Approximate values: calculated results with some random noise added.

For a system consisting of the KTaxNb1−xO3 (x = 0.25)/LaScO3 heterojunction, coherently strained to (001)-oriented YScO3 (remark: this method failed a lab check: barrier for electrons), the approximate dielectric-dependent hybrid + SOC conduction band offset E_c(LaScO3) − E_c(KTa0.25Nb0.75O3) is 3.18 eV.
We consider the Ga_Al-Zn_Al associate in corundum (Al2O3), for which the approximate PBE0 complex binding energy ((Ga_Al-Zn_Al)^{1-} formed from Ga_Al^{0} + Zn_Al^{1-}, > 0 is attractive) is -0.4 eV.
Result for Zn on Ga's site next to a vacancy of Ga in β-Ga2O3 (C2/m) (remark: Zn_Ga–v_Ga(-3) may not be converged; Zn_Ga–v_Ga(-4) may not be converged; Zn_Ga–v_Ga can rearrange into a lower defect), approximate DFT-HSE06 level, (3-/4-) charge transition level above the VBM: 2.43 eV.
We report the approximate HSE06 + SOC valence band offset E_v(ZnO) − E_v(Mg0.125Zn0.875O) for the ZnO/MgxZn1−xO (x = 0.125) heterojunction, coherently strained to (0001)-oriented GaN (remark: this method failed a lab check: barrier for holes) as about 0.07 eV.
